These calculated values have been blurred a little, so none is exact.

Note on Sb for Si in plane 1 (site 1, with 4 Si as neighbours) at a contact of amorphous Pt0.50Si0.50 on Si, sample 1: segregation energy from the bulk with approximate HSE06 (VASP, unrelaxed, k points: 2, spin orbit: False) is about -0.79 eV.
Checked the approximate r²SCAN (Ansatz, relaxing) segregation energy per defect for the Ru (10-11) GB + C interstitial (site #2) and got about -0.7 eV.
Applied to the InAs/GaSb(001) interface, approximate r²SCAN gives the valence band offset (InAs less GaSb) as -0.5 eV.
With the approximate HSE functional, the partition energy (inside Si0.5Ge0.5 less inside Si) for Al_Ge or Al_Si at the Si0.5Ge0.5/Si(111) interface (areal density 1.95 × 10¹⁴ cm⁻²) (remark: the alloy is an ordered stand-in) works out to -0.4 eV.
The short answer is that the approximate r²SCAN transition level above valence band (0/-1) for Al on Si's site next to B on Si's site in HfSiO4 (I41/amd) (remark: Al_Si–B_Si can rearrange into a lower defect) is about -0.01 eV.
Applied to Mg on Si's site next to a vacancy of O in alpha-quartz SiO2 (P3221), approximate PBE0 gives the transition level above valence band (0/-1) as about 5.52 eV.
